Estimates for ideal, clean interfaces

| Formula | Method | Remark | Work of separation [J/m²] |
|---|---|---|---|
| Fm-3m Au(110) on Imma MgB7(010) | surrogate r2SCAN+rVV10 | this method failed a lab check: work of separation | 3.21 |
| FeB-type ZrGe(001)/hexagonal Cd(10$\bar{1}$0) junction | surrogate r2SCAN+rVV10 | - | 1.63 |
| tetragonal Ta$_4$N$_5$(100)/zircon-type HfSiO$_4$(101) junction | surrogate r2SCAN+rVV10 | this method failed a lab check: work of separation | 1.78 |
| orthorhombic V$_3$B$_4$(001)/FeB-type TiB(101) junction | surrogate r2SCAN+rVV10 | - | 4.71 |